Surrogate-model predictions

{"compound": "rutile SnO2", "system": "nearest-neighbor pair of a Cu atom at an interstitial site and Ta replacing a Sn atom", "method": "estimated HSE06", "Fermi-level-dependent binding energy at the valence band's top [eV]": -0.84}
{"compound": "diamond cubic Si", "space_group": "Fd-3m", "system": "1NN complex of a single Mn interstitial with a single H interstitial", "method": "ML-predicted HSE06", "binding energy with pair and constituents neutral [eV]": 2.22}